Crystal, Space group, Functional, Cohesive energy [eV/atom]
CsCuPuSe3, Cmcm, ML-r2SCAN+rVV10, 4.17
Ca2CuAl, "F-43m, cubic", ML-DFT (r2SCAN), 2.99
CeAuSn, "P-1, triclinic", ML-DFT (r2SCAN), 4.37
CuAsTe2, "Cc, monoclinic", ML-r2SCAN+rVV10, 3.03
Sr3In2P4, "Pnnm, orthorhombic", ML-DFT (r2SCAN), 3.65
Sr4PoO4, P-1, ML-r2SCAN+rVV10, 5.06
Hf4IrCu, "P4/mmm, tetragonal", ML-DFT (r2SCAN), 6.54
Ca2Au2Ga, "C2/m, monoclinic", ML-DFT (r2SCAN), 3.52
BaSnRh2S6, "R-3, rhombohedral", ML-DFT (r2SCAN), 4.35
Zn2InAsTe2, Imm2, ML-r2SCAN+rVV10, 2.77
SnCu6Pt2, Immm, ML-DFT (r2SCAN), 4.34
ScHf2N, R3m, ML-DFT (r2SCAN), 6.47
Tl4AtBr3, "Cmmm, orthorhombic", ML-r2SCAN+rVV10, 2.72
SrZr3Sb4, "Fmmm, orthorhombic", ML-DFT (r2SCAN), 4.50
Ca2AlSbO6, P21/m, ML-DFT (r2SCAN), 5.50
TaSiO4, "Pmmn, orthorhombic", ML-DFT (r2SCAN), 6.83
Tl2W3O8(IO3)4, "F-43m, cubic", ML-DFT (r2SCAN), 4.34
Ir2Zr3, R-3m, ML-r2SCAN+rVV10, 7.36
Mn3ZnN, P21/m, ML-DFT (r2SCAN), 3.52
RbGdS4, "P1, triclinic", ML-DFT (r2SCAN), 4.16
Sr4PSe2Br, "I4/mmm, tetragonal", ML-r2SCAN+rVV10, 4.35
HfGaCu5Ni3, C2/m, ML-DFT (r2SCAN), 4.46
SrLaAuS3, "Cmcm, orthorhombic", ML-r2SCAN+rVV10, 5.06
CsUO3, "Pm-3m, cubic", ML-DFT (r2SCAN), 6.08